These calculated values have been blurred a little, so none is exact

baddeleyite-type HfO2, In_Hf-Nb_Hf pair
functional: approximate HSE06
binding energy (positive if they attract) (between neutral defects): 3.29 eV

α-OSn, F_O-K_Sn pair
functional: approximate HSE06
binding energy (positive if they attract) (F_O(+1) + K_Sn(-1) → F_O–K_Sn(0)): 0.59 eV

GaN, Cd_Ga-F_N pair
functional: approximate HSE06
binding energy (positive if they attract) (between neutral defects): 3.02 eV

AlN, O_N-H_i pair
functional: approximate HSE06
binding energy (positive if they attract) (between neutral defects): 4.44 eV

alpha-quartz O2Si in P3221, V_O-H_i pair
functional: approximate HSE06
binding energy (positive if they attract) (v_O(0) + H_i(+1) → v_O–H_i(+1)): 0.68 eV

monoclinic ZrO2 in P21/c, Al on Zr's site next to Cl on O's site
functional: approximate HSE06
binding energy (positive if they attract) (between neutral defects): 5.75 eV

4H-CSi in P63mc, B_C-N_C pair
functional: approximate HSE06
binding energy (positive if they attract) (between neutral defects): 3.19 eV

θ-Al2O3 in C2/m, F on O's site next to Hf on Al's site
functional: approximate HSE06
binding energy (positive if they attract) (Fermi level at mid-gap): -0.6 eV

zinc-blende GaAs in F-43m, O on As's site next to interstitial H
functional: approximate HSE06
binding energy (positive if they attract) (between neutral defects): 2.06 eV

bixbyite In2O3, Ga_In-V_In pair
functional: approximate HSE06
binding energy (positive if they attract) (between neutral defects): 0.29 eV

ordered Hf0.5Zr0.5O2 in Pc, C_O-V_O pair, ordered alloy
functional: approximate HSE06
binding energy (positive if they attract) (C_O(0) + v_O(+2) → C_O–v_O(+2)): 1.49 eV

Si, In_Si-F_i pair
functional: approximate HSE06
binding energy (positive if they attract) (In_Si(-1) + F_i(+1) → In_Si–F_i(0)): 0.9 eV

β-Ga2O3 in C2/m, Zn on Ga's site next to a vacancy of Ga
functional: approximate HSE06
remark: Zn_Ga–v_Ga can rearrange into a lower defect; v_Ga can rearrange into a lower defect
binding energy (positive if they attract) (between neutral defects): 1.46 eV